Estimated by a model fitted to DFT

Calculations on Fm-3m ScN(100) on Pnnm CaCl2(010) with ML-r2SCAN+rVV10 yield a work of separation per unit area of 0.33 J m-2.
Calculations on P-3m1 Co2AlSi2(0001) on Fd-3m Ge(111) with ML-r2SCAN+rVV10 (remark: this method failed a lab check: work of separation) yield a work of separation per unit area of 2.23 J m-2.
Calculations on the HoTl(111)/Na2S(111) interface with ML-r2SCAN+rVV10 (remark: this method failed a lab check: work of separation) yield a work of separation per unit area of 0.7 J m-2.
Calculations on the BiOCl(001)/ε-GaSe(0001) interface with ML-r2SCAN+rVV10 yield a work of separation per unit area of 0.19 J m-2.
With ML-r2SCAN+rVV10, we obtain for the hexagonal BN(0001)/CdTe(100) interface a work of separation per unit area of 0.26 J m-2.
Calculations on Fd-3m NdPt2(110) on Fm-3m CaS(100) with ML-r2SCAN+rVV10 (remark: this method failed a lab check: work of separation) yield a work of separation per unit area of 1.3 J m-2.
Calculations on Sr(001) on Zr-ended CaZrO3(010) (orthorhombic perovskite structure) with ML-r2SCAN+rVV10 (remark: this method failed a lab check: a work of adhesion's change between two substrates) yield an interface separation energy of 1.23 J m-2.
With ML-r2SCAN+rVV10, we obtain for the Ti2C(110)/FeGa3(101) interface (remark: this method failed a lab check: work of separation) a work of separation per unit area of 4.36 J m-2.
With ML-r2SCAN+rVV10, we obtain for the Si2N2O(110)/Ca2Si(001) interface a work of separation per unit area of 2.14 J m-2.
Calculations on R3m NiS(02-21) on R-3m KLuS2(10-14) with ML-r2SCAN+rVV10 (remark: this method failed a lab check: work of separation) yield a work of separation per unit area of 0.66 J m-2.
Calculations on the V3B2(201)/LiH(100) interface with ML-r2SCAN+rVV10 (remark: this method failed a lab check: work of separation) yield a work of separation per unit area of 1.55 J m-2.
Calculations on the NbSi2(10-10)/HfPdSn(100) interface with ML-r2SCAN+rVV10 (remark: this method failed a lab check: work of separation) yield a work of separation per unit area of 3.09 J m-2.
Calculations on Pm-3m LuMg(100) on Fm-3m Co2FeGa(100) with ML-r2SCAN+rVV10 yield a work of separation per unit area of 4.07 J m-2.
Calculations on the LuMg(100)/Zr3GeO8(001) interface with ML-r2SCAN+rVV10 (remark: this method failed a lab check: work of separation) yield a work of separation per unit area of 4.22 J m-2.
Calculations on the TaGe2(0001)/In2Ge2O7(010) interface with ML-r2SCAN+rVV10 (remark: this method failed a lab check: work of separation) yield a work of separation per unit area of 1.92 J m-2.
With ML-r2SCAN+rVV10, we obtain for the Ta5Si3(110)/TbZn(110) interface a work of separation per unit area of 3.27 J m-2.